Surrogate-model predictions

Formula	Functional	Remark	Work of separation [J/m²]
TaRu (110)/RbLaO2 (10-14) stack	ML-r²SCAN+rVV10	this method failed a lab check: work of separation	1.4